Estimates from a network trained on simulations.

compound	symmetry	system	theory	remark	result
N in Ni at 800 K	-	-	ML-DFT (r2SCAN)	-	grain boundary segregation free energy -0.8 eV
Tl3SbO7	Cmcm	-	ML-DFT (r2SCAN)	-	bulk elastic modulus 149 GPa
Cu4Pd3PtRh2	P4mm	-	ML-DFT (r2SCAN)	-	predicted E_gap 0.0 eV
BaSnO3/BiInO3 heterojunction, (001) orientation, at the in-plane lattice constant of BaHf0.25Ti0.75O3	-	-	an ML model of a dielectric-dependent hybrid+SOC	this method failed a lab check	barrier height for holes going from BaSnO3 to BiInO3 -1.4 eV
TaC(100) contact to ML SnS2	-	-	ML-r2SCAN+rVV10	-	work of adhesion W_adh for rigid separation 1.3 J m⁻²
NaSbO3/NaNb0.75Sb0.25O3 heterojunction, (001) orientation, at the in-plane lattice constant of PbTiO3	-	-	an ML model of a dielectric-dependent hybrid+SOC	this method failed a lab check	barrier height for holes going from NaSbO3 to NaNb0.75Sb0.25O3 -0.4 eV
P2Pd	C2/c	(110) slab, from the bulk band edges	ML-hybrid DFT (HSE06)	-	ionisation energy 5.3 eV
Bi2Pb6S7Se2	R-3m	(11-29) slab, from the bulk band edges	ML-r2SCAN+rVV10	-	ionisation energy 4.7 eV
TiCo2Ga on a 4H-SiC(000-1) substrate	-	-	ML-r2SCAN with HSE06 band edges	this method failed a lab check	φ_Bn 1.4 eV
Ho2O4Sr	Pnma	-	ML-DFT (r2SCAN)	-	bulk elastic modulus 128 GPa
RaNiO3	R-3m	-	ML-DFT (r2SCAN)	-	predicted E_gap 0.8 eV
B3O6Tm	Ibam	missing O atom (VO)	ML-DD-RSH-CAM	further charges may be stable; 4f levels left out	charge-state transition level (0/−1) referenced to the VBM 8.0 eV
Bi2Si3O9	P63/m	P on Si's site	ML-DD-RSH-CAM	further charges may be stable	charge-state transition level (+1/0) referenced to the VBM 5.4 eV
K3Nb2	R3m	-	ML-DFT (r2SCAN)	-	shear modulus G 5 GPa
Li4WO5	P-1	-	ML-r2SCAN, quasi-harmonic to first order	-	average linear CTE at room temperature (r2SCAN) 24 ×10⁻⁶ K⁻¹
C12H18ClSi4O3Re	P-1	-	ML-r2SCAN+rVV10	-	electron band mass 14 mₑ
BiNiSc	F-43m	Te substituting for Bi (TeBi)	ML-hybrid DFT (HSE06)	further charges may be stable	charge-state transition level (+1/0) referenced to the VBM 0.2 eV
Zr5Si3 on a diamond(001) substrate	-	-	ML-DFT (r2SCAN)	-	interfacial energy per unit area (γ_int) 3.7 J m⁻²
InAlAs2 with a Zr0.6Fe0.4O1.8 overlayer	-	-	ML-r2SCAN with hybrid band edges	a learned potential made the glass; this method failed a lab check	barrier height for electrons going from InAlAs2 to Zr0.6Fe0.4O1.8 1.1 eV
Ba10V3Po3Bi2I13	P21/m	-	ML-r2SCAN+rVV10	-	shear modulus G 9 GPa
KO9Si3Ta	P-6c2	-	ML-DFT (r2SCAN)	-	predicted E_gap 4.9 eV
Ir(111)–Ga2O3(0001) (corundum structure) interface	-	-	ML-r2SCAN+rVV10 with HSE06 band edges	-	φ_Bn 2.4 eV
N3Ti3Y	C2/m	(001) slab	ML-DFT (r2SCAN)	-	surface energy 1.9 J m⁻²
ScAlCO(01-12)/SrCaSi(100)	-	-	ML-r2SCAN+rVV10 with HSE06 band edges	-	barrier height for holes going from ScAlCO to SrCaSi -0.2 eV